| Compound | Method | Remark | Result |
|---|---|---|---|
| glassy As58S19Sb5Se18 | ML-r²SCAN+D3 | a learned potential made the glass | estimated Eg excluding tail states 1.54 eV |
| glassy Si0.45Mg0.46Al0.09O1.495 | ML-r²SCAN | a learned potential made the glass | estimated band gap including tail states 4.23 eV |
| glassy Al0.53La0.42Si0.05O1.525 | ML-r²SCAN | a learned potential made the glass | estimated band gap including tail states 4.15 eV |
| glassy Sc0.38Si0.36Y0.14La0.12OxNy (N/(N+O) = 0.31) | ML-HSE06 | a learned potential made the glass | estimated band gap including tail states 4.11 eV |
| amorphous Ru62Ta25Ge13 oxide | ML-HSE06 | a learned potential made the glass | estimated band gap including tail states 3.60 eV |
| amorphous Ge15Se25Te60 | ML-r²SCAN+D3 | a learned potential made the glass | estimated Eg excluding tail states 1.06 eV |
| amorphous Si14S86 | ML-r²SCAN+D3 | a learned potential made the glass | estimated Eg excluding tail states 2.66 eV |
| glassy Ge14Se86 | ML-r²SCAN+D3 | a learned potential made the glass | estimated Eg excluding tail states 1.72 eV |
| glassy Ge22Te78 | ML-HSE06 | a learned potential made the glass | estimated Eg excluding tail states 1.24 eV |
| glassy Mg0.85Ta0.15OxNy (N/(N+O) = 0.22) | ML-r²SCAN | a learned potential made the glass | estimated band gap including tail states 2.87 eV |
| glassy Si0.4Sr0.31Y0.29O1.545 | ML-HSE06 | a learned potential made the glass | estimated band gap including tail states 5.33 eV |
| glassy Mg0.43Si0.29Sc0.14Ti0.14OxNy (N/(N+O) = 0.31) | ML-r²SCAN | a learned potential made the glass | estimated band gap including tail states 2.56 eV |
| amorphous As61Sr39 oxide | ML-r²SCAN | a learned potential made the glass | estimated band gap including tail states 3.43 eV |
| glassy Al0.73Si0.19La0.08O1.595 | ML-r²SCAN | a learned potential made the glass | estimated band gap including tail states 4.21 eV |
| amorphous Ge10Si13As3Se74 | ML-HSE06 | a learned potential made the glass | estimated Eg excluding tail states 2.50 eV |
| amorphous Y60Si30Ga10 oxide | ML-HSE06 | a learned potential made the glass | estimated band gap including tail states 5.33 eV |